Formula & Space group & System & Method & Remark & Result \\
\hline
orthorhombic Ba$_2$ReO$_4$ & Pbca & - & ML-HSE06 & - & lead of parallel spins over the best other order -185 meV per magnetic atom \\
tetragonal VPd$_6$Al & P4/mmm & - & ML-r2SCAN & - & Poisson ratio 0.33 \\
rhombohedral Ta$_2$V$_6$Fe$_8$SiW & R$\bar{3}$m & - & ML-r2SCAN & - & states at Fermi level with spin-orbit coupling 0.8 per eV per atom \\
tetragonal PtAlTaO$_6$ & P4$_2$nm & - & ML-r2SCAN & - & hydrostatic bulk modulus 246 GPa \\
orthorhombic ZrCoP & Pnma & - & ML-r2SCAN & - & vibrational free energy (50 K) 46 meV/atom \\
monoclinic La$_3$Ni$_2$Mg$_3$ & C2/m & - & ML-r2SCAN & - & lowest plasma frequency 2.3 eV \\
orthorhombic SrMg$_2$CrN$_4$ & Pmn2$_1$ & - & ML-r2SCAN & - & largest longitudinal g 66 mV m/N \\
triclinic TlYNbO$_2$ & P1 & - & ML-r2SCAN & - & permittivity at 633 nm (ε1) 4 \\
tetragonal Ir$_3$As & I$\bar{4}$ & - & ML-r2SCAN & - & reflectance (650 nm) 60 % \\
trigonal BaLaAl$_4$ & P$\bar{3}$m1 & - & ML-r2SCAN & - & density 4.2 g/cm³ \\
tetragonal Mn$_2$GeSe$_4$ & I$\bar{4}$2m & - & ML-r²SCAN+rVV10 and r²SCAN & - & hole polaron mass 1.5 m_e \\
monoclinic ordered Ga$_{0.875}$In$_{0.125}$As & P2$_1$/m & - & ML-r2SCAN & - & mean phonon frequency 172 cm-1 \\
monoclinic Lu$_2$Ga$_4$SnO$_{10}$ & P2$_1$/c & - & ML-HSE06 & - & refractive index 1.9 \\
chalcopyrite BeSiP$_2$ & - & phosphorus vacancy defect (Vac$_{\mathrm{P}}$) & ML-HSE06 & further charges may be stable & transition level below conduction band (0/-1) 0.2 eV \\
tetragonal Cs$_3$Au$_5$S$_3$Cl$_4$ & P4/mmm & - & ML-r2SCAN & - & electron mass (in the ab plane) 0.5 m_e \\
Na3AlS3 & C2/c & - & ML-r2SCAN & - & highest longitudinal phonon frequency at gamma 510 cm-1 \\